# Properties predicted by machine learning

ML-r2SCAN+U predicts that MgCaTiO4 (space group C2221) has a hole effective mass of 2.6 m_0. ML-r2SCAN+U gives CaCeAlSiO6 (space group R3) a hole effective mass of 27 m_0.